Surrogate-model predictions

Calculations on cubic NbRh$_3$(110)/cubic SnF$_3$(110) with ML-r2SCAN+rVV10 (remark: this method failed a lab check: work of separation) yield a work per unit area to separate the interface into two free surfaces of 2.13 J m-2.
With ML-r2SCAN+rVV10, we obtain for cubic Ag(100)/tetragonal ZrS(001) a work per unit area to separate the interface into two free surfaces of 0.94 J m-2.